Formula	Symmetry	Method	Result
B₂BaCoO₇Ru	Pba2	ML-r2SCAN+U	electron effective mass 8.3 electron masses
Ge₂HfZn₂ (130)	Cmcm	ML-DFT (r2SCAN)	work function 4.34 eV
Ga₇Hf₃Pd₄ (010)	C2/m	ML-r2SCAN+rVV10	surface energy 1.69 J/m²
CeHf₂O₆	P4₂/mcm	ML-r2SCANh	static dielectric constant 36.0